Surrogate-model predictions for real and hypothetical materials (not simulated directly):

AlAs$_{0.5}$P$_{0.5}$/InP, strained to In$_{0.625}$Al$_{0.375}$As (001)
functional: ML-HSE06 with spin–orbit coupling
remark: this method failed a lab check
conduction-band edge of InP above that of AlAs$_{0.5}$P$_{0.5}$: -0.10 eV

Si$_{0.8125}$Ge$_{0.1875}$/Si$_{0.84375}$Ge$_{0.15625}$, strained to ZnSe (001)
functional: ML-HSE06 with spin–orbit coupling
remark: this method failed a lab check
conduction-band edge of Si$_{0.84375}$Ge$_{0.15625}$ above that of Si$_{0.8125}$Ge$_{0.1875}$: -0.01 eV

Zn$_{0.125}$Cd$_{0.1875}$Mg$_{0.6875}$Te/HgTe, strained to Zn$_{0.0625}$Mg$_{0.9375}$Te (001)
functional: ML-HSE06 with spin–orbit coupling
remark: this method failed a lab check
conduction-band edge of HgTe above that of Zn$_{0.125}$Cd$_{0.1875}$Mg$_{0.6875}$Te: -1.58 eV

GaP$_{0.25}$Sb$_{0.75}$/In$_{0.625}$Ga$_{0.375}$As, strained to In$_{0.875}$Al$_{0.125}$As (001)
functional: ML-HSE06 with spin–orbit coupling
remark: this method failed a lab check
conduction-band edge of In$_{0.625}$Ga$_{0.375}$As above that of GaP$_{0.25}$Sb$_{0.75}$: -0.70 eV

In$_{0.0625}$Al$_{0.125}$Ga$_{0.8125}$As/Al$_{0.625}$Ga$_{0.375}$As$_{0.4375}$Sb$_{0.5625}$, strained to GaAs (001)
functional: ML-HSE06 with spin–orbit coupling
remark: this method failed a lab check
conduction-band edge of Al$_{0.625}$Ga$_{0.375}$As$_{0.4375}$Sb$_{0.5625}$ above that of In$_{0.0625}$Al$_{0.125}$Ga$_{0.8125}$As: 0.16 eV

Al$_{0.25}$Ga$_{0.75}$P/In$_{0.3125}$Ga$_{0.6875}$As, strained to Al$_{0.6875}$Ga$_{0.3125}$P (110)
functional: ML-HSE06 with spin–orbit coupling
remark: this method failed a lab check
conduction-band edge of In$_{0.3125}$Ga$_{0.6875}$As above that of Al$_{0.25}$Ga$_{0.75}$P: -0.47 eV

AlP$_{0.625}$Sb$_{0.375}$/In$_{0.25}$Al$_{0.75}$As$_{0.75}$P$_{0.25}$, strained to GaAs (001)
functional: ML-HSE06 with spin–orbit coupling
remark: this method failed a lab check
conduction-band edge of In$_{0.25}$Al$_{0.75}$As$_{0.75}$P$_{0.25}$ above that of AlP$_{0.625}$Sb$_{0.375}$: 0.18 eV

Zn$_{0.375}$Cd$_{0.625}$S$_{0.0625}$Se$_{0.9375}$/AlAs$_{0.5}$Sb$_{0.5}$, strained to InP (001)
functional: ML-HSE06 with spin–orbit coupling
remark: this method failed a lab check
conduction-band edge of AlAs$_{0.5}$Sb$_{0.5}$ above that of Zn$_{0.375}$Cd$_{0.625}$S$_{0.0625}$Se$_{0.9375}$: 0.89 eV